Estimated by a model fitted to DFT

Compound	Functional	Remark	Result
hexagonal NbB2(0001) on palmierite-type Sr3V2O8(0001)	ML-estimated r2SCAN+rVV10	this method failed a lab check: work of separation	work per unit area to separate the interface into two free surfaces 1.1 J/m²
cubic Fe(111) on orthorhombic PdGe(111)	ML-estimated r2SCAN+rVV10	-	work per unit area to separate the interface into two free surfaces 3.6 J/m²
Ba(110) on ThO2(110) (fluorite structure)	ML-estimated r2SCAN+rVV10	this method failed a lab check: a work of adhesion's change between two substrates	reversible work per unit area to separate the interface into two free surfaces 0.8 J/m²
Fm-3m ThGe(100) on F-43m ZnS(100)	ML-estimated r2SCAN+rVV10	this method failed a lab check: work of separation	work per unit area to separate the interface into two free surfaces 1.1 J/m²
orthorhombic CuTe(001) on cubic Ge(110)	ML-estimated r2SCAN+rVV10	this method failed a lab check: work of separation	work per unit area to separate the interface into two free surfaces 0.4 J/m²
rhombohedral Bi3Se4(0001) on cubic Sc3InN(100)	ML-estimated r2SCAN+rVV10	-	work per unit area to separate the interface into two free surfaces 2.7 J/m²
Sc(0001) on MoB2(10−14) (rhombohedral MoB2 structure)	ML-estimated r2SCAN+rVV10	this method has passed no lab check, and failed one on pairs that react	reversible work per unit area to separate the interface into two free surfaces 4.3 J/m²
Fm-3m Ag(100) on R-3m KSmS2(0001)	ML-estimated r2SCAN+rVV10	this method failed a lab check: work of separation	work per unit area to separate the interface into two free surfaces 0.2 J/m²